Q: What does ML-r2SCAN with HSE06 band edges give for Ta5Si3 on BAs(001) (remark: this method failed a lab check)?
A: The Schottky barrier height for electrons is 1.24 eV.

Q: What does ML-r2SCAN+rVV10 give for HfCu2Se3 in P21/m, No. 11?
A: The hole effective mass is 0.78 mₑ.

Task: estimate the ML-r2SCAN+U result for barium nickel vanadate in R-3, No. 148.
Answer: bulk modulus B_0 79 GPa

Task: estimate the ML-r2SCAN+rVV10 result for a (001)-oriented InSbS4 surface in P2/m, No. 10.
Answer: surface energy per unit area 0.16 J/m2

Q: What does ML-r2SCAN with hybrid band edges give for a film of Ga0.6Ta0.4O1.9 on ML WS2 (remark: a learned potential made the glass; this method failed a lab check)?
A: The conduction-edge offset (Ga0.6Ta0.4O1.9 relative to WS2) is 0.85 eV.

Task: estimate the ML-r2SCAN result for the HfO2–LuZn interface, interfacial oxygen 2 nm⁻² (remark: a learned potential made the glass; this method failed a lab check).
Answer: EWF 3.43 eV

Task: estimate the ML-r2SCAN+rVV10 result for AgMg (110)/ZrO2 (001) (tetragonal zirconia structure) (remark: this method failed a lab check).
Answer: work of separation W_sep 1.14 J/m2

Task: estimate the ML-r2SCAN result for Co3FeB3 in R3, No. 146.
Answer: shear modulus G 124 GPa

Q: What does ML-r2SCAN with HSE06 band edges give for a Nb_Ti center in dimagnesium titanate in Fd-3m, No. 227 (remark: further charges may be stable)?
A: The acceptor level (0/-1) above E_v is 5.76 eV.

Q: What does ML-r2SCAN+rVV10 give for Ni6H10Cl6O2 in P21/c, No. 14?
A: The hole effective mass is 3.7 mₑ.

Task: estimate the ML-r2SCAN result for Sr5Ge3 in I4/mcm, No. 140.
Answer: predicted VBM–CBM gap 0.00 eV

Q: What does ML-r2SCAN give for La and Nb on each other's sites in LaNbNi4 in F-43m (charge: 0)?
A: The formation energy of a pair of neighbouring anti-site defects is 0.36 eV.

Q: What does ML-r2SCAN+rVV10 give for a (0001)-oriented Bi2Hg3Ba surface in P6/mmm, No. 191?
A: The surface energy per unit area is 0.44 J/m2.

Q: What does ML-r2SCAN+rVV10 give for YGe3 (010) covered by Ti5Si3 (10-10) (remark: this method failed a lab check)?
A: The work of separation W_sep is 4.08 J/m2.

Q: What does ML-r2SCAN give for PbGa4S7 in P4/mbm, No. 127 (remark: without LO-TO splitting)?
A: The top zone-centre optical mode is 422 cm^-1.

Task: estimate the ML-r2SCAN result for HoTe3 in Cmcm.
Answer: resistivity ρ at 300 K 23.0 μΩ-cm

Q: What does ML-HSE06 give for a Nb_Li center in monoclinic lithium nitridoborate (remark: further charges may be stable)?
A: The donor level (+1/0) above E_v is 3.13 eV.

Q: What does ML-r2SCAN with HSE06 band edges give for a Tl_In center in InLaSrO4 in Pca21, No. 29 (in the growth regime where the defect forms most readily) (remark: further charges may be stable)?
A: The formation energy ΔE_f with the Fermi level at the center of the bandgap is 0.33 eV.

Q: What does ML-r2SCAN give for NaBiTe2 in I41/amd?
A: The ε_∞ is 23.9.

Task: estimate the ML-r2SCAN result for a (010)-oriented BePtTa surface in Cmcm, No. 63.
Answer: H adsorption energy (r2SCAN) -0.62 eV

Q: What does ML-r2SCAN+rVV10 give for SnIrCa in P4/nmm, No. 129?
A: The predicted VBM–CBM gap is 0.00 eV.

Task: estimate the ML-r2SCAN+rVV10 result for (Zr0.47Hf0.31Ti0.22)O2 glass (remark: a learned potential made the glass).
Answer: mass density ρ_m 6.46 g/cm³

Task: estimate the ML-r2SCAN result for PdRb2F4 in Cm, No. 8.
Answer: static relative permittivity 5.21

Q: What does ML-r2SCAN+rVV10 give for a (114)-oriented PdBa3Se4 surface in Pmmm, No. 47?
A: The surface energy per unit area is 0.56 J/m2.

Q: What does ML-r2SCAN with HSE06 band edges give for a Li_Sr center in strontia in Fm-3m, No. 225 (in the growth regime where the defect forms most readily) (remark: further charges may be stable)?
A: The formation energy ΔE_f with the Fermi level at the center of the bandgap is 0.37 eV.

Q: What does ML-r2SCAN give for Si3In2Sn6 in P-1, No. 2?
A: The shear modulus G is 24.4 GPa.

Task: estimate the ML-r2SCAN+rVV10 with HSE06 band edges result for CuPd (110)/LaGaO3 (120) (orthorhombic perovskite type).
Answer: Schottky barrier height for electrons 2.79 eV

Q: What does ML-r2SCAN give for a (10-1)-oriented LuSbO4 surface in P2/c, No. 13 (from the bulk band edges)?
A: The VBM depth below vacuum is 7.37 eV.

Q: What does ML-r2SCAN+rVV10 with HSE06 band edges give for In (101)/KTaO3 (110) (cubic perovskite type)?
A: The Schottky barrier height for electrons is -0.57 eV.

Q: What does ML-r2SCAN+rVV10 give for silicon calcium boron oxide glass (Si0.57Ca0.25B0.18O1.66) (remark: a learned potential made the glass)?
A: The Young's modulus is 60 GPa.

Task: estimate the ML-r2SCAN+rVV10 result for In (101)/HfSi2 (101) (C49 type) (remark: this method failed a lab check).
Answer: work of separation W_sep 1.50 J/m2

Q: What does ML-r2SCAN and r2SCAN+rVV10 give for Ag2GaYTe2S2 in Pc, No. 7?
A: The static relative permittivity is 12.6.